Estimated by a model fitted to DFT

When the Mn–O complex (Mn<sub>i</sub>–O<sub>N</sub>) in beta-Si<sub>3</sub>N<sub>4</sub> is calculated with ML-predicted HSE06, the E<sub>bind</sub> for E<sub>F</sub> at the CBM (energy cost of separating the pair) is 0.74 eV.

We ran ML-HSE06 on the Fe–vacancy complex (Fe<sub>i</sub>–Vac<sub>O</sub>) in wurtzite ZnO and found that its E<sub>bind</sub> for Vac<sub>O</sub><sup>2+</sup> + Fe<sub>i</sub><sup>2+</sup> ⇌ (Vac<sub>O</sub>-Fe<sub>i</sub>)<sup>4+</sup> (energy cost of separating the pair) is -1.48 eV.

We ran surrogate HSE06 on interstitial C next to interstitial Li in HfO2 in Pca21 and found that its E<sub>bind</sub> for C<sub>i</sub><sup>2-</sup> + Li<sub>i</sub><sup>-</sup> ⇌ (C<sub>i</sub>-Li<sub>i</sub>)<sup>3-</sup> (energy cost of separating the pair) is 0.61 eV.

When the Al–Si complex (Al<sub>i</sub>–Si<sub>N</sub>) in w-AlN is calculated with ML-estimated HSE06, the E<sub>bind</sub> for Si<sub>N</sub><sup>-</sup> + Al<sub>i</sub><sup>+</sup> ⇌ (Si<sub>N</sub>-Al<sub>i</sub>)<sup>0</sup> (energy cost of separating the pair) is 1.72 eV.

We ran estimated HSE06 on the Mg–Mg complex (Mg<sub>Al</sub>–Mg<sub>Al</sub>) in theta-Al<sub>2</sub>O<sub>3</sub> and found that its E<sub>bind</sub> for neutral defects (energy cost of separating the pair) is 0.42 eV.

We ran estimated HSE06 on the K–Sc complex (K<sub>i</sub>–Sc<sub>Si</sub>) in 4H-SiC in P6<sub>3</sub>mc, No. 186 and found that its E<sub>bind</sub> for Sc<sub>Si</sub><sup>-</sup> + K<sub>i</sub><sup>+</sup> ⇌ (Sc<sub>Si</sub>-K<sub>i</sub>)<sup>0</sup> (energy cost of separating the pair) is 0.81 eV.

We ran ML-predicted HSE06 on the Sc–Cd complex (Sc<sub>Zr</sub>–Cd<sub>Zr</sub>) in baddeleyite (ZrO<sub>2</sub>) and found that its E<sub>bind</sub> for neutral defects (energy cost of separating the pair) is 0.78 eV.

When Al on Ga's site next to interstitial K in wurtzite GaN in P63mc is calculated with ML-predicted HSE06, the E<sub>bind</sub> for Al<sub>Ga</sub><sup>0</sup> + K<sub>i</sub><sup>+</sup> ⇌ (Al<sub>Ga</sub>-K<sub>i</sub>)<sup>+</sup> (energy cost of separating the pair) is 0.05 eV.

When Ag on Ga's site next to Zr on Ga's site in beta-Ga2O3 in C2/m is calculated with estimated HSE06, the E<sub>bind</sub> for E<sub>F</sub> at midgap (energy cost of separating the pair) is 0.98 eV.

We ran ML-HSE06 on Ge on Si's site next to Mg on Si's site in diamond cubic Si in Fd-3m and found that its E<sub>bind</sub> for Ge<sub>Si</sub><sup>0</sup> + Mg<sub>Si</sub><sup>2-</sup> ⇌ (Ge<sub>Si</sub>-Mg<sub>Si</sub>)<sup>2-</sup> (energy cost of separating the pair) is 0.06 eV.

When Zn on Mo's site next to a vacancy of Mo in 2H-MoS2 in P63/mmc is calculated with ML-predicted HSE06, the E<sub>bind</sub> for Zn<sub>Mo</sub><sup>2-</sup> + Vac<sub>Mo</sub><sup>-</sup> ⇌ (Zn<sub>Mo</sub>-Vac<sub>Mo</sub>)<sup>3-</sup> (energy cost of separating the pair) is 0.56 eV.

When the C–In complex (C<sub>i</sub>–In<sub>Ge</sub>) in diamond-cubic Ge is calculated with ML-predicted HSE06, the E<sub>bind</sub> for In<sub>Ge</sub><sup>-</sup> + C<sub>i</sub><sup>+</sup> ⇌ (In<sub>Ge</sub>-C<sub>i</sub>)<sup>0</sup> (energy cost of separating the pair) is 0.76 eV.

We ran ML-HSE06 on the Li–Cl complex (Li<sub>i</sub>–Cl<sub>i</sub>) in C in Fd-3m, No. 227 and found that its E<sub>bind</sub> for E<sub>F</sub> at the VBM (energy cost of separating the pair) is 0.05 eV.

We ran estimated HSE06 on the Cu–P complex (Cu<sub>i</sub>–P<sub>Si</sub>) in alpha-quartz SiO<sub>2</sub> in P3<sub>2</sub>21, No. 154 and found that its E<sub>bind</sub> for P<sub>Si</sub><sup>+</sup> + Cu<sub>i</sub><sup>-</sup> ⇌ (P<sub>Si</sub>-Cu<sub>i</sub>)<sup>0</sup> (energy cost of separating the pair) is 2.72 eV.

When Ag on B's site next to Mg on B's site in h-BN in P63/mmc is calculated with ML-predicted HSE06, the E<sub>bind</sub> for Ag<sub>B</sub><sup>-</sup> + Mg<sub>B</sub><sup>0</sup> ⇌ (Ag<sub>B</sub>-Mg<sub>B</sub>)<sup>-</sup> (energy cost of separating the pair) is 1.62 eV.

We ran estimated HSE06 on the K–La complex (K<sub>i</sub>–La<sub>Zr</sub>) in zircon (ZrSiO<sub>4</sub>) and found that its E<sub>bind</sub> for neutral defects (energy cost of separating the pair) is 6.24 eV.

We ran estimated HSE06 on the Zn–Sc complex (Zn<sub>Ce</sub>–Sc<sub>Ce</sub>) in ceria (CeO<sub>2</sub>) and found that its E<sub>bind</sub> for Sc<sub>Ce</sub><sup>+</sup> + Zn<sub>Ce</sub><sup>0</sup> ⇌ (Sc<sub>Ce</sub>-Zn<sub>Ce</sub>)<sup>+</sup> (energy cost of separating the pair) is 1.1 eV.

When the Y–Sb complex (Y<sub>Ge</sub>–Sb<sub>Si</sub>) in zinc-blende SiGe in F-43m, No. 216 (ordered alloy) is calculated with ML-HSE06, the E<sub>bind</sub> for neutral defects (energy cost of separating the pair) is 1.5 eV.

When Nb on Ga's site next to Sr on Ga's site in zinc-blende GaAs in F-43m is calculated with surrogate HSE06, the E<sub>bind</sub> for Nb<sub>Ga</sub><sup>0</sup> + Sr<sub>Ga</sub><sup>-</sup> ⇌ (Nb<sub>Ga</sub>-Sr<sub>Ga</sub>)<sup>-</sup> (energy cost of separating the pair) is 0.12 eV.

We ran ML-HSE06 on W on Si's site next to a vacancy of Hf in HfSiO4 in I41/amd and found that its E<sub>bind</sub> for W<sub>Si</sub><sup>2+</sup> + Vac<sub>Hf</sub><sup>2-</sup> ⇌ (W<sub>Si</sub>-Vac<sub>Hf</sub>)<sup>0</sup> (energy cost of separating the pair) is 2.27 eV.

We ran ML-estimated HSE06 on the Ti–Sc complex (Ti<sub>Hf</sub>–Sc<sub>Zr</sub>) in HfZrO<sub>4</sub> in Pc, No. 7 (ordered alloy) and found that its E<sub>bind</sub> for Sc<sub>Zr</sub><sup>-</sup> + Ti<sub>Hf</sub><sup>2-</sup> ⇌ (Sc<sub>Zr</sub>-Ti<sub>Hf</sub>)<sup>3-</sup> (energy cost of separating the pair) is -0.27 eV.

When the Mg–As complex (Mg<sub>In</sub>–As<sub>In</sub>) in zinc-blende InP is calculated with estimated HSE06, the E<sub>bind</sub> for neutral defects (energy cost of separating the pair) is 1.26 eV.

When Ga on Ti's site next to interstitial H in tetragonal SrTiO3 in I4/mcm is calculated with ML-estimated HSE06, the E<sub>bind</sub> for Ga<sub>Ti</sub><sup>-</sup> + H<sub>i</sub><sup>+</sup> ⇌ (Ga<sub>Ti</sub>-H<sub>i</sub>)<sup>0</sup> (energy cost of separating the pair) is 0.1 eV.

We ran ML-estimated HSE06 on Fe on Al's site next to a vacancy of As in zinc-blende AlAs in F-43m and found that its E<sub>bind</sub> for Fe<sub>Al</sub><sup>-</sup> + Vac<sub>As</sub><sup>0</sup> ⇌ (Fe<sub>Al</sub>-Vac<sub>As</sub>)<sup>-</sup> (energy cost of separating the pair) is 1.15 eV.